| Compound | Symmetry | System | Theory | Remark | Result |
|---|---|---|---|---|---|
| interface between Ca(111) and TaN(10−10) (tungsten carbide type) | - | - | ML-r²SCAN+rVV10 | this method failed a lab check | work of interfacial separation per unit area 2.07 J/m² |
| Pu<sub>2</sub>AuRbS<sub>4</sub> | P6<sub>3</sub>mc | - | ML-r²SCAN | - | hole effective mass m<sub>p</sub>* 2.32 m0 |
| ZrNa<sub>2</sub>TeO<sub>6</sub> | R-3 | - | ML-r²SCAN | - | K<sub>0</sub> 136 GPa |
| La4Rh | Pm | - | ML-r²SCAN, quasi-harmonic to first order | - | direction-averaged linear expansion coefficient α<sub>L</sub>(300 K) computed with the r2SCAN functional 9.8 ppm/°C |
| Hf<sub>3</sub>Y<sub>4</sub>O<sub>12</sub> | P-1 | Nb<sub>Hf</sub> | ML-r²SCAN with HSE06 band edges | further charges may be stable | charge-state transition level (-/0) referenced to the VBM 4.84 eV |
| melt-quenched amorphous La<sub>0.48</sub>Bi<sub>0.39</sub>W<sub>0.13</sub>O<sub>1.695</sub> | - | - | ML-r²SCAN | a learned potential made the glass | static dielectric constant ε<sub>0</sub> 22.0 |
| La0.5Y0.5Sc0.75Lu0.25O3/Ba0.5Sr0.5TiO3 on BaSnO3(001) | - | - | an ML model of a dielectric-dependent hybrid + SOC | this method failed a lab check | VBM of La<sub>0.5</sub>Y<sub>0.5</sub>Sc<sub>0.75</sub>Lu<sub>0.25</sub>O<sub>3</sub> relative to Ba<sub>0.5</sub>Sr<sub>0.5</sub>TiO<sub>3</sub> -0.24 eV |
| Ge/GaAs0.125P0.5Sb0.375 on GaAs(001) | - | - | ML-HSE06 + SOC | this method failed a lab check | CBM of GaAs<sub>0.125</sub>P<sub>0.5</sub>Sb<sub>0.375</sub> relative to Ge 0.31 eV |
| melt-quenched amorphous Zn<sub>0.44</sub>Ge<sub>0.36</sub>In<sub>0.2</sub>O<sub>1.46</sub> | - | - | ML-r²SCAN+rVV10 | a learned potential made the glass | material density 5.41 g/cc |
| Fe<sub>3</sub>SnP<sub>2</sub> | C2/m | - | ML-r²SCAN | - | predicted E<sub>g</sub> 0.00 eV |
| In<sub>2</sub>TeO<sub>5</sub> | C2/c | - | ML-HSE06 | - | static k value 19.4 |
| BaGe<sub>2</sub> | P-3m1 | (0001) facet | an ML model of the study of adsorption in HSE06+D4 (starting from r²SCAN's structures) | - | ΔE<sub>ads</sub> of H (HSE06-D4) -0.37 eV |